Estimates for ideal, clean interfaces

With ML-r2SCAN+rVV10, we obtain for a monoclinic Gd$_{3}$BiO$_{3}$(100)/cubic BaSnO$_{3}$(100) junction a separation work of 2.03 J/m2. Calculations on a tetragonal Mn$_{2}$Au(001)/tetragonal MgF$_{2}$(101) junction with ML-r2SCAN+rVV10 (remark: this method failed a lab check: work of separation) yield a separation work of 0.61 J/m2. Calculations on a corundum-type Mg$_{4}$Nb$_{2}$O$_{9}$(0001)/monoclinic ZnSiO$_{3}$(100) junction with ML-r2SCAN+rVV10 yield a separation work of 1.93 J/m2. With ML-r2SCAN+rVV10, we obtain for a tetragonal CaHCl(001)/hexagonal LaSeF(10$\bar{1}$0) junction a separation work of 0.35 J/m2. With ML-r2SCAN+rVV10, we obtain for a cubic MgAl$_{2}$O$_{4}$(111)/cubic ZnAl$_{2}$O$_{4}$(111) junction a separation work of 6.03 J/m2. Calculations on TiSi$_{2}$(111) (C49 type) with a Sb(0001) overlayer with ML-r2SCAN+rVV10 (remark: this method has passed no lab check, and failed one on pairs that react) yield an ideal work of separation (W$_{sep}$) of 0.78 J/m2. Calculations on an orthorhombic PtSi(101)/hexagonal HfB$_{2}$(11$\bar{2}$0) junction with ML-r2SCAN+rVV10 yield a separation work of 3.59 J/m2. With ML-r2SCAN+rVV10, we obtain for a hexagonal Pt$_{2}$Si$_{3}$(0001)/rhombohedral RbPrSe$_{2}$(10$\bar{1}$4) junction (remark: this method failed a lab check: work of separation) a separation work of 0.91 J/m2.